Surrogate-model predictions

- h-BN, defect pair of a tungsten-for-boron substitution and an interstitial oxygen atom: ML-predicted HSE06 pairing energy ((W_B–O_i)[1−] from W_B[1+] + O_i[2−], energy released on pairing) 4.15 eV
- β-Ga2O3, defect pair of a carbon-for-oxygen substitution and a selenium-for-oxygen substitution: ML-estimated HSE06 pairing energy ((C_O–Se_O)[6+] from C_O[4+] + Se_O[2+], energy released on pairing) -1.08 eV
- 4H-SiC in P63mc, defect pair of a phosphorus-for-silicon substitution and a sulfur-for-silicon substitution: ML-estimated HSE06 pairing energy (neutral defects, energy released on pairing) 0.56 eV
- alpha-SnO in P4/nmm, defect pair of a copper-for-tin substitution and an interstitial copper atom: surrogate HSE06 (remark: shallow levels aren't counted) trap depth Ec − Et (0/1+) 0.6 eV
- m-HfO2, defect pair of a potassium-for-hafnium substitution and a hafnium monovacancy: ML-estimated HSE06 pairing energy ((K_Hf–V_Hf)[1−] from K_Hf[1−] + V_Hf[0], energy released on pairing) 2.52 eV
- beta-Si3N4, defect pair of a gallium-for-silicon substitution and a scandium-for-silicon substitution: estimated HSE06 (remark: shallow levels aren't counted) trap level Et − Ev (2−/1−) 1.45 eV
- α-quartz SiO2 in P3221, C on O's site next to Ca on Si's site: ML-predicted HSE06 pairing energy ((C_O–Ca_Si)[0] from C_O[0] + Ca_Si[0], energy released on pairing) 4.95 eV
- zinc-blende SiGe in F-43m, Pt on Ge's site next to Sb on Si's site, an ordered alloy: estimated HSE06 (remark: shallow levels aren't counted) trap level Et − Ev (1−/0) 0.65 eV